Al3Au3TiY2Zn [C2/m] by ML-r2SCAN meta-GGA => transverse elastic wave velocity v_t 2.36 km s⁻¹
CMnPtSc2 [P4/mmm] by ML-r2SCAN meta-GGA => transverse elastic wave velocity v_t 3.29 km s⁻¹
BiGeKTe3 [Pmmm] by ML-r2SCAN+rVV10 => transverse elastic wave velocity v_t 1.72 km s⁻¹
GaP2RaRu5 [P4/mmm] by ML-r2SCAN meta-GGA => transverse elastic wave velocity v_t 2.54 km s⁻¹
Sc2FeTa4Ge2 [I4/mmm] by ML-r2SCAN meta-GGA => transverse elastic wave velocity v_t 2.38 km s⁻¹
Zr4NbNi4Sb4 [I4/m] by ML-r2SCAN meta-GGA => transverse elastic wave velocity v_t 2.92 km s⁻¹
Ir2O6W [P-31m] by ML-r2SCAN+U => transverse elastic wave velocity v_t 3.28 km s⁻¹
InScTe3 [P2/m] by ML-r2SCAN+rVV10 => transverse elastic wave velocity v_t 1.60 km s⁻¹
La2V3RuP4 [P-4m2] by ML-r2SCAN meta-GGA => transverse elastic wave velocity v_t 3.11 km s⁻¹
HfN2Sr [Cmcm] by ML-r2SCAN meta-GGA => transverse elastic wave velocity v_t 2.81 km s⁻¹
Cd2Cr3Ga4H2O15 [Pna21] by ML-r2SCAN meta-GGA => transverse elastic wave velocity v_t 3.49 km s⁻¹
PaV2PtO9 [P42nm] by ML-r2SCAN+U => transverse elastic wave velocity v_t 2.86 km s⁻¹
LaSbSe2 [P4/mmm] by ML-r2SCAN+U => transverse elastic wave velocity v_t 1.78 km s⁻¹
Ca2LaZn6 [P-3m1] by ML-r2SCAN meta-GGA => transverse elastic wave velocity v_t 1.79 km s⁻¹
La2RhN2 [I4/mmm] by ML-r2SCAN meta-GGA => transverse elastic wave velocity v_t 2.66 km s⁻¹
Mg3Ni5 [Pmm2] by ML-r2SCAN meta-GGA => transverse elastic wave velocity v_t 3.01 km s⁻¹